Throughout this document, values are a machine-learned model's estimates of what the named functional would produce, not calculations or measurements. Some random noise has been added.

The segregation energy (final minus initial energy as the dopant leaves the semiconductor interior for the best interface site) obtained with ML-predicted r2SCAN for the B-on-Si substitution sitting between the RuO2 (rutile type) film and the Si(001) surface (remark: an idealized interface) is about -0.5 eV.
With ML-predicted r2SCAN, the segregation energy (best interface site versus semiconductor bulk, negative values favour pile-up) for Mo at an interstitial site at the plane of contact between PtIn2 and Ge(001) (remark: an idealized interface) is -2.9 eV.
Within ML-predicted r2SCAN, the segregation energy (best interface site versus semiconductor bulk, negative values favour pile-up) for one S atom in an interstitial position at the interface of SiGe(001) with an overlayer of NiGa (remark: an idealized interface) comes to about -1.7 eV.
Based on ML-predicted HSE06, the binding energy (separated minus paired, all defects neutral) for C at an interstitial site immediately neighbouring the Fe_Cd substitutional defect in zinc-blende CdTe is estimated at 3.3 eV.
If ML-predicted HSE06 is used for the P-on-Si substitution directly beside Li on a host lattice site in Si, the resulting pair stabilization energy (energy saved by combining two neutral defects into a neutral complex) is 2.3 eV.
